# Learned estimates of DFT results for materials that may not exist (not first-principles results)

| formula | functional | remark | per-atom formation energy [eV/atom] |
|---|---|---|---|
| amorphous 71TeO2-25.8La2O3-3.2Al2O3 (mol%) | ML-r2SCAN+rVV10 | a learned potential made the glass | -2.23 |
| amorphous W62Sc22B16 alloy | ML-DFT-r2SCAN | a learned potential made the glass | 0.19 |
| amorphous Ba51Te44Ti5 oxide | ML-r2SCAN+rVV10 | a learned potential made the glass | -2.24 |
| amorphous 69La2O3·31Al2O3 | ML-r2SCAN+rVV10 | a learned potential made the glass | -3.58 |
| a-Sn31As52Se17 | ML-r2SCAN+rVV10 | a learned potential made the glass | -0.04 |
| a-Ge9Sb9Se57S25 | ML-r2SCAN+rVV10 | a learned potential made the glass | -0.06 |
| amorphous Hf91Si5Ta4 oxide | ML-r2SCAN+rVV10 | a learned potential made the glass | -3.66 |
| amorphous 81TeO2·19TiO2 | ML-r2SCAN+rVV10 | a learned potential made the glass | -1.49 |